Surrogate-model predictions

According to ML-r2SCAN+rVV10, PdCu3(100) (Pm-3m)/LaMg3(100) (Fm-3m) has a work of separation of 2.9 J/m².

According to ML-r2SCAN+rVV10, TiSi2(021) (Cmcm)/NiAs(10-10) (P6_3/mmc) has a work of separation of 2.2 J/m².

At the ML-r2SCAN+rVV10 level, ZrSi2(010) (Cmcm)/VRh3(100) (Pm-3m) shows a work of separation of 6.2 J/m².

According to ML-r2SCAN+rVV10, ScRh3(100) (Pm-3m)/Au2O3(010) (Fdd2) (remark: this method failed a lab check: work of separation) has a work of separation of 4.7 J/m².

According to ML-r2SCAN+rVV10, YPt3(100) (Pm-3m)/SrZn2As2(10-11) (P-3m1) (remark: this method failed a lab check: work of separation) has a work of separation of 2 J/m².

According to ML-r2SCAN+rVV10, I4/mmm In(110) on Pnma ScAlO3(100) (remark: this method failed a lab check: work of separation) has a work of separation of 0.9 J/m².

According to ML-r2SCAN+rVV10, TaS3(10-2) (P2_1/m)/Sm2O2S(0001) (P-3m1) (remark: this method failed a lab check: work of separation) has a work of separation of 0.4 J/m².

At the ML-r2SCAN+rVV10 level, BiI3(0001) (R-3)/CaF2(111) (Fm-3m) shows a work of separation of 0.2 J/m².

At the ML-r2SCAN+rVV10 level, Fe(110) (Im-3m)/Cu2ZnGeTe4(100) (I-4) (remark: this method failed a lab check: work of separation) shows a work of separation of 2 J/m².

At the ML-r2SCAN+rVV10 level, CuTe(001) (Pmmn)/AlAs(100) (F-43m) (remark: this method failed a lab check: work of separation) shows a work of separation of 0.5 J/m².

According to ML-r2SCAN+rVV10, Ti9Se2(100) (Pbam)/Sr2ZnN2(110) (I4/mmm) (remark: this method failed a lab check: work of separation) has a work of separation of 2.4 J/m².

According to ML-r2SCAN+rVV10, YSF(10-10) (P6_3/mmc)/PbTiO3(100) (P4mm) has a work of separation of 0.6 J/m².

At the ML-r2SCAN+rVV10 level, HoTl(110) (Pm-3m)/Ge4As2Te7(0001) (R-3m) (remark: this method failed a lab check: work of separation) shows a work of separation of 1.2 J/m².

At the ML-r2SCAN+rVV10 level, Mo5Si3(101) (I4/mcm)/Li(110) (Im-3m) shows a work of separation of 2.2 J/m².

At the ML-r2SCAN+rVV10 level, the SiO2(111) (α-cristobalite type)/Rh(001) interface (remark: this method failed a lab check: a work of adhesion's change between two substrates) shows a work of separation of 1 J/m².

According to ML-r2SCAN+rVV10, R3m GeTe(11-20) on I4/mcm RbN3(112) has a work of separation of 0.4 J/m².